Learned estimates of DFT results (not simulated directly).

* CaY3Pt4O12 (space group P1): ML-r2SCAN+U shifted to the HSE06 gap direct absorption onset at α = 1 μm⁻¹ 1.62 eV